Calculated results with some random noise added

approximate HSE06 predicts that Ti substituting for Hf and Al on the Hf sublattice on neighbouring sites in monoclinic HfO2 (space group P21/c) has a 0/-1 thermodynamic level (from VBM) of 0.79 eV.